Estimates for ideal, clean interfaces

estimated r2SCAN+rVV10 predicts that a Rh(001)/HfN(110) stack (remark: this method has passed no lab check, and failed one on pairs that react) has a work of separation of 5.04 J/m². estimated r2SCAN+rVV10 gives Fm-3m Ca(100) with a Pm-3m TmIn₃(100) overlayer a work of separation of 1.64 J/m². estimated r2SCAN+rVV10 gives Pnma LaYO₃(100) with a R3m GeTe(11-20) overlayer a work of separation of 1.06 J/m². estimated r2SCAN+rVV10 gives Im-3m Nb(111) on Cmcm La3TaO7(110) (remark: this method failed a lab check: work of separation) a work of separation of 1.92 J/m². estimated r2SCAN+rVV10 gives Cmcm NiB(111) on I4/mmm Gd2BiO2(001) a work of separation of 2.63 J/m². estimated r2SCAN+rVV10 predicts that Fd-3m ZrW₂(111) with an I4/mcm Mo₅Si₃(101) overlayer has a work of separation of 5.54 J/m². estimated r2SCAN+rVV10 gives P-3m1 SiTe2(01-11) on I41md NbP(001) a work of separation of 3.22 J/m². estimated r2SCAN+rVV10 gives I-42d CuPN₂(101) with a Pm-3m ScPd₃(100) overlayer (remark: this method failed a lab check: work of separation) a work of separation of 3.24 J/m². estimated r2SCAN+rVV10 gives P4₂/mnm V₈N(110) with an I4₁/amd Sn(100) overlayer a work of separation of 3.32 J/m². estimated r2SCAN+rVV10 predicts that Fm-3m Co2FeAl(100) on F-43m AlP(110) (remark: this method failed a lab check: work of separation) has a work of separation of 3.01 J/m². estimated r2SCAN+rVV10 gives a Li(110)/TaN-terminated tungsten carbide-type TaN(10−11) stack (remark: this method has passed no lab check, and failed one on pairs that react) a work of separation of 2.34 J/m². estimated r2SCAN+rVV10 predicts that P6₃/mmc Ti₃SiC₂(0001) with a Fd-3m HfW₂(100) overlayer has a work of separation of 5.2 J/m². estimated r2SCAN+rVV10 predicts that P6/mmm YCu5(10-10) on Cmcm Ta3N5(001) (remark: this method failed a lab check: work of separation) has a work of separation of 2.99 J/m². estimated r2SCAN+rVV10 predicts that Im-3m Na(111) with a P-3m1 Ni₂In₃(10-10) overlayer has a work of separation of 1.4 J/m². estimated r2SCAN+rVV10 gives Cmcm LaRh(010) with a Pnma PdSi(101) overlayer a work of separation of 2.1 J/m². estimated r2SCAN+rVV10 predicts that Cmcm Ta₃N₅(001) with a Fm-3m Co₂MnGa(100) overlayer (remark: this method failed a lab check: work of separation) has a work of separation of 2.85 J/m².